{"formula": "ZrCu2Zn3", "sg": "P6/mmm, #191", "case": "(10-12) facet", "xc": "ML-r2SCAN meta-GGA", "E_vac − E_F [eV]": 4.21}
{"formula": "Ba2Ca2TmNbPb3O14", "sg": "P2_1/c, #14", "xc": "ML-r2SCAN meta-GGA", "G [GPa]": 64}
{"formula": "Pm-3m ThRh3(100) on Pnma ScAlO3(100)", "xc": "ML-r²SCAN+rVV10 with HSE06 band edges", "remark": "this method failed a lab check", "electron barrier height [eV]": 2.59}
{"formula": "monolayer SnS2 on ZrC(100)", "xc": "ML-r²SCAN+rVV10", "unrelaxed work of separation W_sep [J/m²]": 0.92}
{"formula": "iron(110) on a ceria(111) substrate", "xc": "ML-r²SCAN+rVV10 with HSE06 band edges", "electron barrier height [eV]": 0.72}
{"formula": "strontium monosilicide contact on gallium nitride (000-1)", "xc": "ML-r²SCAN with HSE06 band edges", "remark": "this method failed a lab check", "electron barrier height [eV]": 1.29}
{"formula": "nickel monoaluminide (110) on a lithium tantalate (10−10) substrate", "xc": "ML-r²SCAN+rVV10 with HSE06 band edges", "electron barrier height [eV]": 1.10}
{"formula": "amorphous Ta97Hf3 oxide", "xc": "ML-r²SCAN+rVV10", "remark": "a learned potential made the glass", "material density [g/cc]": 7.53}
{"formula": "HfAl", "sg": "Pm-3m", "case": "(221) surface", "xc": "ML-r2SCAN meta-GGA", "surface energy per unit area [J/m²]": 1.69}
{"formula": "a-Se0.75Sb0.19Sn0.06", "xc": "ML-r²SCAN+rVV10", "remark": "a learned potential made the glass", "material density [g/cc]": 4.89}
{"formula": "TaNbCo2B4", "sg": "P-4m2", "case": "(103) surface", "xc": "ML-RPBE", "E_ad of O using RPBE [eV]": -1.27}
{"formula": "CoN", "sg": "P-6m2", "case": "neutral Co vacancy, Co-rich", "xc": "ML-r2SCAN meta-GGA", "ΔE_f [eV]": 0.99}
{"formula": "YCu2Ge2", "sg": "P4/nmm, #129", "case": "(001) facet", "xc": "an ML model of the study of adsorption in HSE06 (starting from r²SCAN's structures)", "HSE06 ΔE_ads(H) [eV]": -0.49}
{"formula": "Cu2PS4", "sg": "I-42m", "case": "(001) surface", "xc": "ML-r2SCAN meta-GGA", "surface energy per unit area [J/m²]": 0.22}
{"formula": "monolayer WSSe (Se side down) on a Ti2CCl2 electrode", "xc": "ML-r²SCAN+rVV10 with HSE06 band edges", "remark": "this method failed a lab check", "electron barrier height [eV]": 1.45}
{"formula": "amorphous Si73Ta23Ti4 oxide", "xc": "ML-r²SCAN+rVV10", "remark": "a learned potential made the glass", "Young modulus [GPa]": 67}
{"formula": "K3NaO3", "sg": "P-1, #2", "xc": "ML-r2SCAN meta-GGA", "hole effective mass [mₑ]": 12.8}
{"formula": "β-Al0.75Ga1.25O3/β-Al1.5In0.5O3 on β-AlIn0.25Ga0.75O3(−201)", "xc": "an ML model of a dielectric-dependent hybrid with spin–orbit coupling", "remark": "this method failed a lab check", "valence band offset (first layer relative to the second layer) [eV]": -0.08}
{"formula": "In0.5Ga0.5As0.9375P0.0625/InGaAs (In content 62.5%) grown on In0.8125Al0.1875As(001)", "xc": "ML-HSE06 with spin–orbit coupling", "remark": "this method failed a lab check", "valence band offset (first layer relative to the second layer) [eV]": 0.03}
{"formula": "Hf11Al7Cr7Cu15", "sg": "R3m", "xc": "ML-r2SCAN meta-GGA", "formation energy from the elements [eV per atom]": -0.21}
{"formula": "BaTiO3/Ba0.5Ca0.5Zr0.25Hf0.75O3 on CaZrO3(001)", "xc": "an ML model of a dielectric-dependent hybrid with spin–orbit coupling", "remark": "this method failed a lab check", "valence band offset (first layer relative to the second layer) [eV]": 0.84}
{"formula": "molybdenum disilicide (110) [I4/mmm] contact to platinum dioxide (110) [Pnnm]", "xc": "ML-r²SCAN+rVV10 with HSE06 band edges", "remark": "this method failed a lab check", "electron barrier height [eV]": 0.96}
{"formula": "crystalline CrRu in contact with a-Al2O3, with 4.5 interfacial O atoms per nm²", "xc": "ML-r2SCAN meta-GGA", "remark": "a learned potential made the glass; this method failed a lab check", "EWF [eV]": 4.87}
{"formula": "RbTe4", "sg": "Pbcm, #57", "xc": "ML-HSE06 hybrid DFT", "predicted electronic band gap [eV]": 0.84}